* MgTiWO6 [P-31c]: ML-HSE06 predicted band gap 4.32 eV
* VSn2 on AlP(110): ML-r2SCAN with HSE06 band edges (remark: this method failed a lab check) n-SBH 0.87 eV
* non-crystalline GeSiSbS (atomic ratio Ge:Si:Sb:S = 14:15:27:44): an ML model of a learned potential dens. 3.47 g/cm^3
* CaP2O6 [Cc], S-for-O substitution (S_O): ML-HSE06 (remark: further charges may be stable) acceptor ionization energy (0/-) 6.00 eV
* non-crystalline Si–Mg–O–N (26.1 at.% Si, 14.1 at.% Mg, 46.6 at.% O and 13.2 at.% N): ML-r2SCAN+rVV10 (remark: a learned potential made the glass) formation energy per atom (E_form) -2.53 eV atom⁻¹
* CeAsP4 [P21/m]: ML-HSE06 predicted band gap 0.64 eV
* Hf2TiGeO8 [I-4]: ML-r2SCAN enthalpy of formation -3.20 eV atom⁻¹
* AgGe2SbTe4 [R-3m], N-for-Te substitution (N_Te): ML-r2SCAN with HSE06 band edges (remark: further charges may be stable) acceptor ionization energy (0/-) 0.00 eV
* Cs6TaNb2F21 [C2/m]: ML-r2SCAN predicted band gap 4.96 eV
* non-crystalline Si–Al–Zr–O (17.3 at.% Si, 12 at.% Al, 6 at.% Zr and 64.7 at.% O): ML-r2SCAN (remark: a learned potential made the glass) total dielectric constant (electronic + ionic) 7.03
* Na4Al3ZnSb5 [Pm]: ML-r2SCAN+rVV10 isotopically pure average lattice thermal conductivity at 300 K (r2SCAN, BTE) 1.08 W/(m K)
* InTc on top of a-ZrO2: ML-r2SCAN (remark: a learned potential made the glass) rigid work of separation 0.50 J/m²
* K3Al2Nd(SeO3)6 [P-31m]: ML-r2SCAN bulk modulus B 49.6 GPa
* Sr2NdBrN2 (001) surface [C2]: ML-r2SCAN (remark: 4f levels left out) ionization energy 3.47 eV
* MgCN2 (01-12)/Au (111): ML-r2SCAN+rVV10 (remark: this method failed a lab check) work of separation W_sep 0.63 J/m²
* interface of LaInO3 with YInO3 grown on BaSn0.5Ge0.5O3(001): an ML model of a dielectric-dependent hybrid + spin-orbit coupling (remark: this method failed a lab check) conduction band offset ΔE_c (positive if lower in the first layer) -0.16 eV